Estimated by a model fitted to DFT

ML-predicted r2SCAN+rVV10 run on Pm-3m LaPb3(110) on R-3m KLuS2(10-14) (remark: this method failed a lab check: work of separation) finished: work per unit area to separate the interface into two free surfaces = 0.59 J m-2